Estimated by a model fitted to DFT

Pm-3m HoTl(100) on P63/mmc Hf2S(10-10)
functional: surrogate r2SCAN+rVV10
interfacial work of separation: 2.2 J/m2

SnS(100) (Pnma)/Sr2NI(10-14) (R-3m) interface
functional: surrogate r2SCAN+rVV10
interfacial work of separation: 0.7 J/m2

I4/m Ti4O5(101) on Im-3m Ta(100)
functional: surrogate r2SCAN+rVV10
interfacial work of separation: 3.6 J/m2

I4/mmm NbGa3(001) on Pnma YCuS2(100)
functional: surrogate r2SCAN+rVV10
remark: this method failed a lab check: work of separation
interfacial work of separation: 1.2 J/m2

ZrTe(10-11) (P-6m2)/W5Si3(101) (I4/mcm) interface
functional: surrogate r2SCAN+rVV10
interfacial work of separation: 3 J/m2

Pm-3m Pd3Sn(110) on R-3c AlF3(10-14)
functional: surrogate r2SCAN+rVV10
remark: this method failed a lab check: work of separation
interfacial work of separation: 0.5 J/m2

P63/mmc Ru2B3(10-10) on I4/mmm ZrH2(101)
functional: surrogate r2SCAN+rVV10
interfacial work of separation: 3.7 J/m2

Al(100) (Fm-3m)/CoCr2O4(100) (Fd-3m) interface
functional: surrogate r2SCAN+rVV10
remark: this method failed a lab check: work of separation
interfacial work of separation: 2.6 J/m2

FeRh(110) (Pm-3m)/BiSe2(100) (C2/m) interface
functional: surrogate r2SCAN+rVV10
remark: this method failed a lab check: work of separation
interfacial work of separation: 2.3 J/m2

Na2PtO2(011) (Immm)/GaGeTe(0001) (R-3m) interface
functional: surrogate r2SCAN+rVV10
interfacial work of separation: 0.4 J/m2

HfC(100) (Fm-3m)/PrOBr(001) (P4/nmm) interface
functional: surrogate r2SCAN+rVV10
remark: this method failed a lab check: work of separation
interfacial work of separation: 0.3 J/m2

Na2O(111) (Fm-3m)/AlP(111)A (F-43m) interface
functional: surrogate r2SCAN+rVV10
interfacial work of separation: 1.8 J/m2